Machine-learning estimates, not calculations

Crystal, Functional, Remark, Work of separation [J m-2]
P4/nmm BaHI(001) on Cmcm Ca3VN3(001), ML-r2SCAN+rVV10, -, 0.32
Im-3m V(100) on Fd-3m C(100), ML-r2SCAN+rVV10, this method failed a lab check: work of separation, 5.06
P-6m2 WC(10-10) on C2/m TiO(001), ML-r2SCAN+rVV10, -, 4.03
Fm3̄m ScB₁₂(110)/Fm3̄m CoSi₂(110) interface, ML-r2SCAN+rVV10, -, 4.02